compound	space group	system	method	remark	result
M'-ErTaO$_{4}$	-	erbium vacancy hopping, ion charge: 3, path: the easiest	ML-HSE06 on a learned potential's paths	-	migration barrier 2.62 eV
PtTe/ML MoTe$_{2}$ junction	-	-	ML-r²SCAN+rVV10	-	unrelaxed work of separation 0.35 J/m²
V6ZrAl	Cmm2	(110) surface	ML-DFT-r2SCAN	-	surface energy 2.21 J/m²
ordered KBr$_{0.8}$Cl$_{0.2}$	P-1	-	ML-r²SCAN+rVV10	-	electron effective mass 0.40 electron masses
CH5NTeZn	Pbca	-	ML-r²SCAN+rVV10	-	hole mass 1.42 m_e
ordered MgSe$_{0.2}$S$_{0.8}$	I-4m2	-	ML-DFT-r2SCAN	-	mean lattice thermal conductivity with one isotope of each element at 300 K by the Boltzmann equation in r2SCAN 19.2 W/(m K)
Cd$_{0.375}$Hg$_{0.625}$S/Al$_{0.25}$Ga$_{0.75}$As$_{0.5}$Sb$_{0.5}$ heterojunction grown on InP(001)	-	-	ML-HSE06 with spin–orbit coupling	this method failed a lab check	electron barrier from the first layer into the second 1.19 eV
Cr$_{2}$(TeO$_{3}$)$_{3}$	P-3c1	neutral tellurium monovacancy (V$_{\mathrm{Te}}$), tellurium-rich environment	ML-DFT-r2SCAN	-	formation energy 3.33 eV
HfSiSe bilayer	-	-	ML-r²SCAN+rVV10	this method failed a lab check	work of separation 0.437 J/m²
Cr$_{5}$Sb$_{2}$Br$_{9}$	P-1	-	ML-DFT-HSE06	-	estimated band gap 0.95 eV
ordered BaSr$_{0.25}$Ca$_{1.75}$F$_{7}$	C2/m	-	ML-DFT-r2SCAN	-	hole mass 8.9 m_e
ω-Hf	-	dilute La impurity	ML-DFT-r2SCAN	-	heat of solution from its element 1.14 eV